We used a machine-learned model to estimate what the named method would give for every value below; these are not calculations or measurements. Some random noise has been added.

Property: bulk-to-interface segregation energy; system: C at an interstitial site at the interface between Os and Si(001) (remark: an idealized interface); estimated r2SCAN value: about -3.3 eV.
Question: For one Sr atom in place of a host Si atom adjacent to substitutional F on the Si site in SiGe, what is the neutral-pair binding energy (positive when the pair is more stable than its separate neutral parts) in estimated HSE06? Answer: about 2.7 eV.
The table lists the estimated r2SCAN relaxed interfacial work of separation for Ru(0001) on rhombohedral perovskite-type LaAlO3(10-10) with 12.9 atoms of O per square nanometre between them (remark: not checked against measurements) as 0.7 J/m2.
We consider the La(001)/Hf-ended orthorhombic perovskite-type SrHfO3(101) stack with C at a coverage of 2/3 ML between the layers (remark: this method failed a lab check: a work of adhesion's change between two substrates), for which the estimated r2SCAN+rVV10 relaxed work of separation is 1.3 J/m2.
With the estimated r2SCAN+rVV10 functional, the film-substrate work of separation (including relaxation, with the impurity remaining on the surface where it is more stable) for the Pt(111)/polar orthorhombic hafnia-type ZrO2(210) junction incorporating Si at a coverage of 0.44 ML (remark: this method failed a lab check: a work of adhesion's change between two substrates) works out to 2.2 J/m².
Using estimated r2SCAN, we find that the energy of segregation (dopant at the optimal interface site minus dopant in the semiconductor) for an interstitial C atom at the boundary between Si(111) and a film of TaCr2 (remark: an idealized interface) is about -2.4 eV.
Applied to the Tl(0001)/Si2N2O(110) (sinoite structure) junction incorporating 9.9 N atoms per square nanometre (remark: not checked against measurements), estimated r2SCAN gives the relaxed film-substrate work of separation as 0.3 J/m².
The entry for an interstitial W atom at the interface between Nb5Si3 (relaxed from COD 1528784) and SiGe(001) (remark: an idealized interface) records the estimated r2SCAN interface segregation energy as about -2.8 eV.
Evaluating the segregation energy (minimum dopant energy over interface sites minus its energy within the semiconductor) for a single Pd interstitial at the RhGe (MnP type)/SiGe(110) interface (remark: an idealized interface) with estimated r2SCAN gives -1.7 eV.
Estimated HSE06 defect-defect binding energy for the 1NN complex of the As-on-Si substitution with an interstitial Nb atom in SiGe, ordered as zinc blende (the real alloy is random) (remark: all defects neutral): 0.07 eV.
The estimated r2SCAN data give the relaxed film-substrate work of separation for TiN(001) bonded to rock salt-type NaCl(001) with 5.2 atoms of F per square nanometre in between (remark: not checked against measurements) as about 0.2 J/m2.
The separation energy per unit area (after relaxation, impurity kept on the side that minimizes the energy) that estimated r2SCAN+rVV10 assigns to an interface holding a sheet density of 1.2e15 Al atoms per cm² between Pd(111) and tugarinovite-type MoO2(-101) (remark: this method has passed no lab check, and failed one on pairs that react) is about 2.5 J/m2.
For the pair binding energy (neutral charge states, negative if unbound) of a single Ti atom replacing Zr in the first coordination shell of the As_O substitutional defect in HfZrO4, estimated HSE06 yields about 0.88 eV.
For a system consisting of a film of Pd(111) on WC-ended ζ-Fe2N-type W2C(110) with C at a dose of 1.0e15 cm^-2 at the interface (remark: not checked against measurements), the estimated r2SCAN work of separation (relaxed, with the impurity staying on whichever surface gives the lower energy) is 2.2 J/m2.
Question: For an overlayer of Cd(0001) on B-ended ZrB2(0001) (aluminium diboride structure) with 3.8 atoms/nm² of N at the buried interface (remark: not checked against measurements), what is the work of separation after relaxation in estimated r2SCAN? Answer: 0.7 J/m².
For the defect-pair binding energy of the first-neighbour pair formed by an extra Pt atom between lattice sites and an extra vanadium atom between lattice sites in hafnon, HfSiO4 (remark: all defects neutral), estimated HSE06 yields 1.70 eV.
In estimated HSE06, the pair binding strength (energy by which the neutral pair lies below its separate neutral constituents) associated with a single Mo interstitial and a single Ru atom replacing Ti side by side in TiO2 (P42/mnm) is about 4.14 eV.
Estimated HSE06 predicts the binding energy (drop in energy from two distant neutral defects to one neutral pair) for interstitial vanadium paired with a substitutional Pt atom at nearest-neighbour distance in germanium to be 1.8 eV.
